Surrogate-model predictions

Task: estimate the ML-estimated r²SCAN+rVV10 result for Cmcm LaRh(010) on I4/mmm MoSi2(110).
Answer: separation work 2.5 J m-2

Task: estimate the ML-estimated r²SCAN+rVV10 result for I4/m Nb5Te4(110) on Fm-3m LuS(100).
Answer: separation work 0.9 J m-2

Q: What does ML-estimated r²SCAN+rVV10 give for AgAlO2(10-10) [P6_3/mmc] with a KMgH3(110) [Pm-3m] overlayer?
A: The separation work is 0.8 J m-2.

Task: estimate the ML-estimated r²SCAN+rVV10 result for PdS2(001) [Pbca] with a SrCN2(01-12) [R-3m] overlayer.
Answer: separation work 0.4 J m-2

Task: estimate the ML-estimated r²SCAN+rVV10 result for the K(110)/Al-terminated 211 MAX-structured Nb2AlC(0001) interface (remark: this method has passed no lab check, and failed one on pairs that react).
Answer: ideal work of separation (W_sep) 0.9 J m-2

Task: estimate the ML-estimated r²SCAN+rVV10 result for I4/mmm In(110) on C2/c Ta2O5(110) (remark: this method failed a lab check: work of separation).
Answer: separation work 0.8 J m-2

Task: estimate the ML-estimated r²SCAN+rVV10 result for Fm-3m Co2MnGa(110) on Pm-3m LaPd3(100).
Answer: separation work 3.6 J m-2

Q: What does ML-estimated r²SCAN+rVV10 give for the CuZn(110)/rock salt-structured NaCl(110) interface (remark: this method failed a lab check: a work of adhesion's change between two substrates)?
A: The ideal work of separation (W_sep) is 0.4 J m-2.